Values estimated by a neural network for real and hypothetical materials (not calculations).

We ran ML-DFT (r2SCAN) on Sr2Ti3O8 (R-3m, no. 166) and found that its total (electronic + ionic) dielectric constant is 71.
When TiPb6F16 (C2/c, no. 15) is calculated with ML-r²SCAN and r²SCAN+rVV10, the total (electronic + ionic) dielectric constant is 31.7.
When ZrAs2C2S5O6 (P-1, no. 2) is calculated with ML-r²SCANh, the total (electronic + ionic) dielectric constant is 6.04.
We ran ML-DFT (r2SCAN) on Ge2PtO4 (P1) and found that its total (electronic + ionic) dielectric constant is 8.6.
When AlSnF7 (P21) is calculated with ML-DFT (r2SCAN), the total (electronic + ionic) dielectric constant is 6.21.
We ran ML-hybrid DFT (HSE06) on Ba8V7O22 (R-3m, no. 166) and found that its total (electronic + ionic) dielectric constant is 23.4.
When LiZnAs (F-43m) is calculated with ML-DFT (r2SCAN), the total (electronic + ionic) dielectric constant is 15.8.
When Y4PbINO6 (P-3m1, no. 164) is calculated with ML-r²SCAN+rVV10 and HSE06, the total (electronic + ionic) dielectric constant is 19.0.
We ran ML-r²SCAN+U and HSE06 on MgSeO4·H2O (C2/c, no. 15) and found that its total (electronic + ionic) dielectric constant is 5.75.
We ran ML-r²SCAN and r²SCAN+rVV10 on Ag3Sc3SiSe8 (P-4, no. 81) and found that its total (electronic + ionic) dielectric constant is 14.1.
We ran ML-PBEsol+U on BaSr7Ir2O10 (P-1, no. 2) and found that its total (electronic + ionic) dielectric constant is 19.1.
When Pt2ThS4 (P213, no. 198) is calculated with ML-r²SCAN and r²SCAN+rVV10, the total (electronic + ionic) dielectric constant is 18.7.